| compound | space group | system | method | remark | result |
|---|---|---|---|---|---|
| intermetallic Ag₄Sn | P2₁3 | - | ML-r2SCAN, quasi-harmonic to first order | - | α_V/3 at room temperature (r2SCAN) 23.0 10⁻⁶/K |
| Cs3GaO3 | P21/c | - | ML-r2SCAN | - | r2SCAN high-frequency relative permittivity 3.27 |
| VSe₂–ML WSi₂N₄ interface | - | - | ML-r2SCAN+rVV10 | - | work of separation without relaxation 0.31 J/m2 |
| nickel gallium germanide Ni₃GaGe₆ | R3̄m | - | ML-r2SCAN | - | Drude plasma energy ħΩ_p 4.87 eV |
| intermetallic Sn₅Re | Cmmm | - | ML-r2SCAN | - | Drude plasma energy ħΩ_p 5.04 eV |
| actinium gold antimonide Ac₃Au₃Sb₄ | Cm | - | ML-r2SCAN | - | effective mass (holes) 0.85 m₀ |
| In₀.₆₈₇₅Ga₀.₃₁₂₅As₀.₅₆₂₅Sb₀.₄₃₇₅/In₀.₅Al₀.₅As₀.₅Sb₀.₅ interface (substrate: GaSb(001)) | - | - | ML-HSE06 + SOC | this method failed a lab check | conduction-band offset (In₀.₅Al₀.₅As₀.₅Sb₀.₅ minus In₀.₆₈₇₅Ga₀.₃₁₂₅As₀.₅₆₂₅Sb₀.₄₃₇₅) 0.62 eV |
| a-Nb–Bi–O (22.4 at.% Nb, 8.7 at.% Bi and 68.9 at.% O) | - | - | ML-r2SCAN+rVV10 | a learned potential made the glass | Young's modulus 62 GPa |
| Ca₂Mg(CO₃)₃ | P31c | - | ML-r2SCAN+rVV10 | - | formation energy from the elements -2.38 eV atom⁻¹ |
| Ba₄Ga₃SiGe₄ | R3m | (101̄4) facet | ML-RPBE | - | energy of adsorption of OH (GGA-RPBE) -1.22 eV |
| a-Sc–In–O (30 at.% Sc, 10 at.% In and 60 at.% O) | - | - | an ML model of a learned potential | - | density ρ 4.18 g/cm^3 |
| a-Ta–Ti–Si–O (21.2 at.% Ta, 5.4 at.% Ti, 3.3 at.% Si and 70.2 at.% O) | - | - | ML-r2SCAN+rVV10 | a learned potential made the glass | Young's modulus 91 GPa |
| ZnCrH₆N₆O₂ | Pmn2₁ | - | ML-r2SCAN+rVV10 | - | bulk modulus 25.2 GPa |
| Cs₃CeZn₂NiF₁₂ | P3m1 | - | ML-r2SCAN+U | - | effective mass of electrons 23.9 m₀ |
| In0.1875Al0.8125As/In0.9375Ga0.0625As on InAs(001) | - | - | ML-HSE06 + SOC | this method failed a lab check | conduction-band offset (In₀.₉₃₇₅Ga₀.₀₆₂₅As minus In₀.₁₈₇₅Al₀.₈₁₂₅As) -0.92 eV |
| rubidium lithium calcium bromide Rb₃Li₃CaBr₈ | P2₁ | - | ML-r2SCAN+rVV10 | - | effective mass of electrons 0.41 m₀ |